Surrogate-model predictions for possibly hypothetical materials (not simulated directly):

Compound  Symmetry  Functional  Interband ε2 (1.5 eV)
Sr₆SnSb₂As₉Pd₁₂  F4̄3m  ML-r²SCAN  15.8
W₄Au₂Y₃  C2/m  ML-r²SCAN  25.8